crystal  symmetry  theory  HSE06-D4 adsorption energy of CO [eV]
monoclinic ZrBa4P4(001)  P2/m  an ML model of the study of adsorption in HSE06+D4 (starting from r2SCAN's structures)  -0.7